According to ML-r²SCAN+rVV10, Cs$_{2}$Ba$_{2}$SrO$_{4}$ (space group R$\bar{3}$m, #166) has an average electron effective mass of 0.6 m_e.
According to ML-r²SCAN+rVV10, Cs2TlP (space group P63/mmc) has an average electron effective mass of 0.5 m_e.
At the ML-r²SCAN+U level, Na$_{2}$HgO$_{2}$ (space group P$\bar{3}$m1, #164) shows an average electron effective mass of 0.6 m_e.
At the ML-r²SCAN+rVV10 level, Sc2CHF (space group R-3m) shows an average electron effective mass of 0.6 m_e.
According to ML-r2SCAN, Sr$_{4}$HfZrMn$_{2}$O$_{12}$ (space group Pmc2$_{1}$, #26) has an average electron effective mass of 0.6 m_e.
According to ML-r2SCAN, Hf$_{2}$Ir$_{2}$SbBi (space group I$\bar{4}$2d, #122) has an average electron effective mass of 0.14 m_e.
According to ML-r2SCAN, Cu$_{16}$OsMo$_{7}$O$_{32}$ (space group P1, #1) has an average electron effective mass of 8 m_e.
At the ML-r²SCAN+rVV10 level, C14H8Cl2N4O2 (space group C2/m) shows an average electron effective mass of 5 m_e.